These calculated values have been blurred a little, so none is exact.

The entry for Ga on Al's site next to N on O's site in alpha-Al2O3 (R-3c) records the approximate HSE binding energy E_b for (Ga_Al–N_O)[0] from Ga_Al[0] + N_O[0] (> 0 is attractive) as about 0.15 eV.
The approximate HSE binding energy E_b for Fermi level at the host's own trapped hole's level (> 0 is attractive) for Si on Hf's site next to Si on Hf's site in HfO2 (Pca21) (remark: the host may rearrange around Si_Hf–Si_Hf(+2)) is about 0.9 eV.
Note on a defect pair of a Mg-on-Hf substitution and a Lu-on-Hf substitution in monoclinic hafnium(IV) oxide: binding energy E_b for (Lu_Hf–Mg_Hf)[3-] from Lu_Hf[-] + Mg_Hf[2-] (> 0 is attractive) with approximate r²SCAN is -0.44 eV.
We report the approximate r²SCAN binding energy E_b for (Hf_Ge–N_O)[+] from Hf_Ge[0] + N_O[+] (> 0 is attractive) for a defect pair of a N-on-O substitution and a Hf-on-Ge substitution in quartz-type germanium(IV) oxide as 0.48 eV.
The binding energy E_b for Fermi energy at mid-gap (> 0 is attractive) obtained with approximate HSE for a defect pair of a P-on-Si substitution and a C-on-Si substitution in beta-trisilicon tetranitride is about 0.6 eV.
